# Estimates from a network trained on simulations for known or invented materials (not first-principles results)

[ML-r2SCAN+rVV10] amorphous C6N4Si90 (2.320 g/cc) (remark: a learned potential made the glass): ΔE_f = 0.22 eV per atom
[ML-r2SCAN+rVV10] amorphous Ta2O5-SiO2-ZnO (molar ratio 48.1:44.4:7.4) (remark: a learned potential made the glass): ΔE_f = -2.96 eV per atom
[ML-r2SCAN+rVV10] amorphous Si56P19Ge19Sr6 oxide (remark: a learned potential made the glass): ΔE_f = -2.62 eV per atom
[ML-r2SCAN+rVV10] amorphous SrO-MgO (molar ratio 52:48) (remark: a learned potential made the glass): ΔE_f = -2.88 eV per atom
[ML-r2SCAN+rVV10] amorphous Se49As26Te25 (remark: a learned potential made the glass): ΔE_f = 0.03 eV per atom
[ML-r2SCAN+rVV10] amorphous Sn50Se29Sb16Ge5 (remark: a learned potential made the glass): ΔE_f = -0.08 eV per atom
[ML-r2SCAN+rVV10] amorphous P47Si38Ti8B7 oxide (remark: a learned potential made the glass): ΔE_f = -2.62 eV per atom
[ML-r2SCAN+rVV10] amorphous ZrO2-SiO2-BaO (molar ratio 79:13:8) (remark: a learned potential made the glass): ΔE_f = -3.55 eV per atom
[ML-r2SCAN+rVV10] amorphous Hf77Si18Ti5 oxide (remark: a learned potential made the glass): ΔE_f = -3.55 eV per atom
[ML-r2SCAN+rVV10] amorphous SiO2-B2O3-CaO (molar ratio 58.7:19.8:21.6) (remark: a learned potential made the glass): ΔE_f = -2.91 eV per atom
[ML-r2SCAN+rVV10] amorphous La2O3-TiO2-SiO2 (molar ratio 34.2:45.6:20.1) (remark: a learned potential made the glass): ΔE_f = -3.56 eV per atom
[ML-r2SCAN+rVV10] amorphous HfO2-TiO2-Nb2O5 (molar ratio 47.3:42.9:9.9) (remark: a learned potential made the glass): ΔE_f = -3.40 eV per atom
[ML-r2SCAN+rVV10] amorphous Ta2O5-HfO2-SiO2 (molar ratio 39.9:37.8:22.4) (remark: a learned potential made the glass): ΔE_f = -3.18 eV per atom
[ML-r2SCAN+rVV10] amorphous Zr38H38O16Al8 (1.950 g/cc) (remark: a learned potential made the glass): ΔE_f = -1.35 eV per atom
[ML-r2SCAN+rVV10] amorphous As45S41Se14 (remark: a learned potential made the glass): ΔE_f = -0.04 eV per atom
[ML-r2SCAN+rVV10] amorphous TiO2-Nb2O5-La2O3-SiO2 (molar ratio 61.8:26.3:5.3:6.6) (remark: a learned potential made the glass): ΔE_f = -3.13 eV per atom
[ML-r2SCAN+rVV10] amorphous In2O3-Ta2O5-ZnO-WO3 (molar ratio 23.2:17.6:29.6:29.6) (remark: a learned potential made the glass): ΔE_f = -2.27 eV per atom
[ML-r2SCAN+rVV10] amorphous Se58Ge27In15 (remark: a learned potential made the glass): ΔE_f = -0.31 eV per atom
[ML-r2SCAN meta-GGA] amorphous Fe74Hf17Co9 (remark: a learned potential made the glass): ΔE_f = 0.03 eV per atom
[ML-r2SCAN+rVV10] amorphous Ge6Te55Se39 (remark: a learned potential made the glass): ΔE_f = 0.06 eV per atom
[ML-r2SCAN+rVV10] amorphous Mo64C36 (2.501 g/cc) (remark: a learned potential made the glass): ΔE_f = 0.34 eV per atom
[ML-r2SCAN+rVV10] amorphous Ta8S52Se40 (remark: a learned potential made the glass): ΔE_f = -0.06 eV per atom
[ML-r2SCAN meta-GGA] amorphous Fe76W15Zr9 (remark: a learned potential made the glass): ΔE_f = 0.20 eV per atom
[ML-r2SCAN+rVV10] amorphous Y2O3-SiO2-In2O3-Ga2O3 (molar ratio 22.2:41.3:19.8:16.7) (remark: a learned potential made the glass): ΔE_f = -2.75 eV per atom